Estimates, from a fitted model

# ML-estimated formation enthalpy [eV/atom]; ML-estimated atomic volume Ω [Å³]
Pt5 Th3: -1.23 21
Te1 Th2: -0.82 30
As3Np: -0.68 21
Po1 Pu1: -1.21 32
CsUO3: -3.16 17.3
Np2 O3: -3.44 14.8
NpSiO4: -3.38 12.4
O3 Pu1 Sr1: -3.45 15.5
U5Si3: -0.38 21
Y2.97Th0.03Fe5O12 (space group Ia-3d): -2.59 11.9
S4 Si1 Th1: -1.56 24
Cs2H2UO5: -2.29 18.1
Bi1 Ni2 Th1: -0.54 19.2
Pt1 Th2: -0.87 27
Np1 Ti2: -0.05 19.4
B1 Sb3 U1: -0.35 23
Bi1 Br7 Th1: -1.34 35
Y2.99Th0.01Fe5O12: -2.59 11.8
Y2.9Th0.1Fe5O12: -2.60 11.9
Br7 Ir1 Th1: -1.22 32
Y2.93Th0.07Fe5O12: -2.60 11.9
Th0.04In2.96Fe5O12: -1.79 11.5
O6 Te1 U1 (space group #14): -2.20 14.8